Q: What does ML-r2SCAN give for Rh4NbTi5 [P4/mmm]?
A: The formation energy is -0.7 eV per atom.

Task: estimate the ML-r2SCAN result for wurtz-stannite SnCdAg2S4 (remark: without LO-TO splitting).
Answer: highest zone-center phonon frequency 348 cm⁻¹

Task: estimate the ML-r2SCAN+rVV10 result for the K(110)/Nb2C(01−12) (anti-CdI2 type) interface (remark: this method failed a lab check).
Answer: work of separation 0.9 J/m²

Task: estimate the ML-r2SCAN+rVV10 result for C14H18Cl4 [P21/c].
Answer: shear modulus 5 GPa

Task: estimate the ML-r2SCAN result for ordered RbBa1.75Ca0.25IO6 [P21].
Answer: mean electron effective mass 0.7 electron masses

Task: estimate the ML-r2SCAN+rVV10 and PBEsol+U result for UAgSr3S6 [R-3].
Answer: static dielectric constant 15

Task: estimate the ML-r2SCAN with hybrid band edges result for the a-Ta0.8Mg0.2O2.2/Ge interface (remark: a learned potential made the glass; this method failed a lab check).
Answer: electron barrier 1.9 eV

Q: What does ML-r2SCAN give for the (11-1) facet of HNb2C2 [C2/c]?
A: The surface energy is 1.6 J/m².

Task: estimate the ML-r2SCAN result for Zr3Ni3C [Fd-3m].
Answer: shear modulus 80 GPa

Task: estimate the ML-r2SCAN result for GaNb2Y [Cmcm].
Answer: shear modulus 37 GPa

Q: What does ML-r2SCAN with HSE06 band edges give for ScB12 on a Ge(001) substrate (remark: this method failed a lab check)?
A: The electron barrier is 0.5 eV.

Q: What does ML-r2SCAN+rVV10 give for I23 Bi12SiO20(100) on a P42/nmc ZrO2(001) substrate (remark: this method failed a lab check)?
A: The work of separation is 1.1 J/m².

Task: estimate the ML-r2SCAN result for CdCu2Ge4S10 [I-42d] (remark: without LO-TO splitting).
Answer: highest zone-center phonon frequency 418 cm⁻¹

Q: What does ML-r2SCAN with HSE06 band edges give for vanadium at the magnesium position in SnMgN2 [I-42d] (remark: further charges may be stable)?
A: The transition level above valence band (0/-1) is 2.6 eV.

Q: What does an ML model of a dielectric-dependent hybrid + spin-orbit coupling give for β-Al0.5Ga1.5O3/β-In0.5Ga1.5O3 on β-Al0.5In0.5GaO3(001) (remark: this method failed a lab check)?
A: The electron barrier from the first layer into the second is -0.6 eV.

Q: What does ML-r2SCAN give for BBaYON glass (27.9 at.% B, 14.2 at.% Ba, 5.2 at.% Y, 30 at.% O and 22.6 at.% N) (remark: a learned potential made the glass)?
A: The static dielectric constant is 11.